These calculated values have been blurred a little, so none is exact.

The approximate HSE data give the binding energy Eb (energy cost of separating the pair) for neutral pair from neutral constituents for the C_i–C_i complex in C (Fd-3m, No. 227) as 6.85 eV.
Modelling the F_O–W_In complex in InGaZnO4 (P2/m, No. 10, chemically ordered alloy) with approximate HSE, one finds that the binding energy Eb (energy cost of separating the pair) for neutral pair from neutral constituents is about -0.48 eV.
Based on approximate HSE, the binding energy Eb (energy cost of separating the pair) for neutral pair from neutral constituents for the B_Si–V_O complex in HfSiO4 (I4_1/amd, No. 141) is estimated at 3.5 eV.
For the binding energy Eb (energy cost of separating the pair) for neutral pair from neutral constituents of As on Si's site next to Ga on Si's site in zinc-blende SiGe (F-43m, an ordered alloy) (remark: As_Si–Ga_Si(0) can rearrange into a lower defect), approximate HSE yields about 1.21 eV.
According to approximate HSE, the binding energy Eb (energy cost of separating the pair) for neutral pair from neutral constituents for the Zr_In–O_i complex in bixbyite In2O3 (Ia-3, No. 206) equals 1.61 eV.
Modelling Ca on Ga's site next to Zn on Ga's site in wurtzite GaN (P63mc) with approximate HSE, one finds that the binding energy Eb (energy cost of separating the pair) for neutral pair from neutral constituents is about 0.88 eV.
For the binding energy Eb (energy cost of separating the pair) for neutral pair from neutral constituents for the Ca_Ga–Fe_Ga complex in GaN, the approximate HSE value is 0.55 eV.
The approximate HSE prediction for the binding energy Eb (energy cost of separating the pair) for neutral pair from neutral constituents of the Cl_O–S_O complex in ZnO is about 0.27 eV.
For Li on Al's site next to Sc on Al's site in wurtzite AlN (P63mc), the binding energy Eb (energy cost of separating the pair) for neutral pair from neutral constituents expected from approximate HSE is 0.13 eV.
Approximate HSE predicts the binding energy Eb (energy cost of separating the pair) for neutral pair from neutral constituents for the Be_Ga–Li_i complex in GaAs to be about 1.71 eV.
With the approximate HSE functional, the binding energy Eb (energy cost of separating the pair) for neutral pair from neutral constituents for the Ge_Al–Sc_Al complex in AlN works out to 0.4 eV.
For a system consisting of the C_O–C_O complex in c-In2O3 (remark: a level of C_O–C_O may be missing), the approximate HSE binding energy Eb (energy cost of separating the pair) for neutral pair from neutral constituents is about 4.88 eV.
The binding energy Eb (energy cost of separating the pair) for neutral pair from neutral constituents obtained with approximate HSE for the N_O–Ti_Hf complex in ferroelectric orthorhombic HfO2 is about 0.96 eV.
The approximate HSE prediction for the binding energy Eb (energy cost of separating the pair) for neutral pair from neutral constituents of the Se_Si–F_i complex in Si is 1.59 eV.
[approximate HSE] The binding energy Eb (energy cost of separating the pair) for neutral pair from neutral constituents for Ga on Si's site next to interstitial F in zinc-blende SiGe (F-43m, an ordered alloy) (remark: Ga_Si–F_i(0) can rearrange into a lower defect; Ga_Si–F_i can rearrange into a lower defect; F_i can rearrange into a lower defect) is 1.53 eV.
Note on the Fe_Ti–V_O complex in tetragonal SrTiO3 (remark: sensitive to the host's soft mode; the perfect host can distort, which the reference lacks): binding energy Eb (energy cost of separating the pair) for neutral pair from neutral constituents with approximate HSE is 3.35 eV.
Checked the approximate HSE binding energy Eb (energy cost of separating the pair) for neutral pair from neutral constituents for the Fe_Ga–V_N complex in GaN and got 1.85 eV.
For a system consisting of the Se_S–V_S complex in 2H-MoS2, the approximate HSE binding energy Eb (energy cost of separating the pair) for neutral pair from neutral constituents is 0.32 eV.
